formula & symmetry & system & method & remark & result \\
\hline
amorphous Ge22Sb10Se68 & - & - & an ML model of a learned potential & - & density 4.25 g/cm³ \\
tetragonal Cu$_2$BeSnS$_4$ & I-42m, No. 121 & - & ML-r2SCAN meta-GGA & - & electronic permittivity 8.9 \\
triclinic MoBi$_2$O$_6$ & P-1, No. 2 & - & ML-r2SCAN meta-GGA & - & hole mass 2.69 m_e \\
monoclinic Tl$_2$CeAcS$_4$ & P2/m, No. 10 & - & ML-r2SCAN, quasi-harmonic to first order & - & mean linear thermal expansion at 300 K by r2SCAN 14.8 10⁻⁶/K \\
C13H12N2O5 & Aea2 & - & ML-r2SCAN+rVV10 & - & predicted band gap 2.43 eV \\
NaBrO4·H2O & C2/c & - & ML-r2SCAN meta-GGA & - & hole mass 10.6 m_e \\
β-Al0.5Ga1.5O3/β-Al1.25In0.25Ga0.5O3 on β-Al1.25Ga0.75O3(001) & - & - & an ML model of a dielectric-dependent hybrid + SOC & this method failed a lab check & hole barrier from the first layer into the second 0.16 eV \\
cubic Cr$_5$Fe$_5$Cu$_{12}$ & P4$_3$32, No. 212 & (100) facet & ML-r2SCAN meta-GGA & - & surface energy 1.93 J/m² \\
trigonal LiBa$_2$GaO$_4$ & P3$_2$21, No. 154 & - & ML-r2SCAN meta-GGA & without LO-TO splitting & top optical phonon 698 cm⁻¹ \\
NiAl (110)/monolayer GaTe junction & - & - & ML-r2SCAN+rVV10 with HSE06 band edges & this method failed a lab check & electron barrier 0.57 eV \\
monoclinic CuPtZn$_4$ & P2/c, No. 13 & (012) facet & ML-r2SCAN+rVV10 & - & surface energy 1.42 J/m² \\
MgTiON & P4/nmm & (001) surface & ML-r2SCAN meta-GGA & - & surface energy 1.12 J/m² \\
a-Nb$_{0.5}$Zr$_{0.23}$Ti$_{0.16}$Hf$_{0.11}$O$_{2.25}$ & - & - & ML-r2SCAN+rVV10 & a learned potential made the glass & formation energy -3.18 eV/atom \\
orthorhombic HoGaO$_3$ & Pnma, No. 62 & - & ML-r2SCAN meta-GGA & - & electronic permittivity 4.17 \\
Ca5Al2Sn2N8 & P21/c & - & ML-r2SCAN meta-GGA & - & mean electron mass 0.33 electron masses \\
BiGeTe3 & R-3 & neutral Te vacancy, Te-rich & ML-r2SCAN+rVV10 & - & defect formation energy 1.38 eV \\
orthorhombic Mg$_3$B & Pnma, No. 62 & (010) facet & ML-r2SCAN meta-GGA & - & surface energy 0.81 J/m² \\
Ca3Hg3Se2O2 & P-42m & - & ML-r2SCAN+rVV10 & - & bulk modulus 53 GPa \\
orthorhombic SrIn$_3$Ga$_3$Ir & Pmm2, No. 25 & - & ML-r2SCAN meta-GGA & - & predicted band gap 0.00 eV \\
monoclinic Al$_2$Se$_3$ & C2/c, No. 15 & (11-1) facet & ML-r2SCAN+rVV10 & - & ionization potential 6.16 eV \\
monoclinic PtGa$_2$ & C2/m, No. 12 & - & ML-r2SCAN meta-GGA & - & energy of formation -0.55 eV per atom \\
InP$_{0.8125}$As$_{0.1875}$–Al$_{0.4375}$In$_{0.5625}$P heterointerface, coherently strained to (001)-oriented GaAs & - & - & ML-HSE06 + SOC & this method failed a lab check & hole barrier from the first layer into the second 0.54 eV \\
hexagonal K$_2$Au$_3$Ge$_4$O$_8$ & P6/mmm, No. 191 & - & ML-r2SCAN meta-GGA & - & energy of formation -1.34 eV per atom \\
orthorhombic Sr$_2$CuSn$_3$ & Fmmm, No. 69 & - & ML-r2SCAN meta-GGA & - & plasma frequency 1.74 eV \\
Pt (100)/monolayer Bi$_2$Te$_3$ junction & - & - & ML-r2SCAN+rVV10 & - & unrelaxed work of separation 2.55 J/m² \\
cubic Mg$_3$ZnTe$_4$ & P-43m, No. 215 & point defect Li$_{Mg}$ & ML-HSE06 hybrid DFT & further charges may be stable & transition level above valence band (0/-1) 0.42 eV \\
monoclinic Tm$_4$O$_4$(ScO$_3$)F & P2$_1$/c, No. 14 & - & ML-r2SCAN meta-GGA & - & mean electron mass 2.12 electron masses \\
monoclinic Ag$_2$SO$_3$ & P2$_1$/c, No. 14 & point defect N$_{O}$, Δμ at the growth limit of lowest defect ΔH$_f$ & ML-r2SCAN with HSE06 band edges & further charges may be stable & formation energy with Fermi level in mid gap 2.48 eV \\
Ga$_{0.75}$Al$_{0.25}$Sb–Al$_{0.875}$Ga$_{0.125}$As$_{0.1875}$Sb$_{0.8125}$ heterointerface, coherently strained to (110)-oriented InAs & - & - & ML-HSE06 + SOC & this method failed a lab check & hole barrier from the first layer into the second 0.40 eV \\
R-3m TlErS2(0001) on P63/m Ba4Ta2O9(10-10) & - & - & ML-r2SCAN+rVV10 & this method failed a lab check & work of separation 0.57 J/m² \\
crystalline VAlC$_2$ deposited on amorphous ZrO$_2$ & - & - & ML-r2SCAN meta-GGA & a learned potential made the glass; this method failed a lab check & effective work function 3.72 eV \\
monoclinic Mn$_2$Te$_3$Se & Pm, No. 6 & - & ML-r2SCAN+rVV10 & - & energy of formation -0.45 eV per atom \\